Approximate values from a learned model

According to ML-r2SCAN with HSE06 band edges, O$_{N}$ in rock-salt aluminum nitride (remark: further charges may be stable) has an ε(+/0) − E$_v$ of 5.63 eV.

According to ML-r2SCAN with HSE06 band edges, Ca$_{Pd}$ in Pd$_3$Ta$_2$Se$_8$ (space group Pbam, orthorhombic) (remark: further charges may be stable) has an ε(+/0) − E$_v$ of 0.27 eV.

According to ML-HSE06, Ba$_{Au}$ in auric oxide (space group Fdd2, orthorhombic) (remark: further charges may be stable) has an ε(+/0) − E$_v$ of 0.65 eV.

According to ML-r2SCAN+rVV10 with HSE06 band edges, V$_{H}$ in N$_8$H$_{12}$Br$_2$O$_4$ (space group P2$_1$/c, monoclinic) (remark: further charges may be stable) has an ε(+/0) − E$_v$ of 1.12 eV.

At the ML-r2SCAN+rVV10 with HSE06 band edges level, Tm$_{Cd}$ in Zn$_4$CdTe$_4$S (space group Imm2, orthorhombic) (remark: further charges may be stable; 4f levels left out) shows an ε(+/0) − E$_v$ of 1.94 eV.

According to ML-r2SCAN with HSE06 band edges, interstitial Si in TlScSiS4 (space group P21) (remark: further charges may be stable) has an ε(+/0) − E$_v$ of 1.90 eV.

At the ML-r2SCAN+rVV10 with HSE06 band edges level, S on Cd's site in CdS (space group P63mc) (remark: further charges may be stable) shows an ε(+/0) − E$_v$ of 0.77 eV.

At the ML-r2SCAN+rVV10 with HSE06 band edges level, B$_{i}$ in boron monoselenide (space group R3m, rhombohedral) (remark: further charges may be stable) shows an ε(+/0) − E$_v$ of 0.83 eV.

According to ML-HSE06, Zr on Sm's site in Sm7HfTlSe7F12 (space group P63/mcm) (remark: further charges may be stable; 4f levels left out) has an ε(+/0) − E$_v$ of 1.88 eV.

At the ML-r2SCAN with HSE06 band edges level, Ho$_{Sr}$ in strontium yttrium tantalate (space group I4/m, tetragonal) (remark: further charges may be stable; 4f levels left out) shows an ε(+/0) − E$_v$ of 4.97 eV.

At the ML-DD-RSH-CAM level, H$_{i}$ in In$_4$AsP$_3$ (space group Amm2, orthorhombic) (remark: further charges may be stable) shows an ε(+/0) − E$_v$ of 1.11 eV.

At the ML-DD-RSH-CAM level, O$_{As}$ in antimony arsenide (space group F$\bar{4}$3m, cubic) (remark: further charges may be stable) shows an ε(+/0) − E$_v$ of 0.12 eV.

According to ML-r2SCAN with HSE06 band edges, Li$_{Mn}$ in MnLiSb (space group P4/nmm, tetragonal) (remark: further charges may be stable) has an ε(+/0) − E$_v$ of 0.01 eV.

According to ML-r2SCAN with HSE06 band edges, Cl$_{O}$ in barium tungstate (space group I4$_1$/a, tetragonal) (remark: further charges may be stable) has an ε(+/0) − E$_v$ of 4.00 eV.

According to ML-r2SCAN with HSE06 band edges, Si$_{Ga}$ in Al$_2$Ga$_2$As$_2$O$_9$ (space group Pbam, orthorhombic) (remark: further charges may be stable) has an ε(+/0) − E$_v$ of 3.49 eV.

At the ML-DD-RSH-CAM level, Sb$_{Sn}$ in tin nitride (space group Fd$\bar{3}$m, cubic) (remark: further charges may be stable) shows an ε(+/0) − E$_v$ of 1.70 eV.